According to ML-DFT-HSE06, Rb9SrAu4Br5Cl2 in No. 10 has a predicted band gap Eg of 2.96 eV. According to ML-r²SCAN+rVV10, the Ar(100) [Fm-3m]/CuBSe2(110) [I-42d] interface (remark: this method failed a lab check) has a separation work of 0.12 J/m². At the ML-DFT-r2SCAN level, the (010) surface of RbKF2 in C2/c (from the bulk band edges) shows an ionization energy of 6.13 eV. According to ML-DFT-r2SCAN, amorphous La51Si49 oxynitride with 8% N (remark: a learned potential made the glass) has a ΔE_form of -3.22 eV atom⁻¹.